Estimated by a model fitted to DFT

cubic NbIr3 (110) grown on cubic KMgH3 (100)
functional: ML-r²SCAN+rVV10
remark: this method failed a lab check: work of separation
work of separation per unit area: 1.1 J m-2

orthorhombic SiS2 (010) grown on monoclinic As2Te3 (001)
functional: ML-r²SCAN+rVV10
work of separation per unit area: 0.2 J m-2

tetragonal AgAlSe2 (101) grown on cubic YNiSb (110)
functional: ML-r²SCAN+rVV10
work of separation per unit area: 1.4 J m-2

cubic Pd (110) grown on cubic NbN (100)
functional: ML-r²SCAN+rVV10
work of separation per unit area: 2.8 J m-2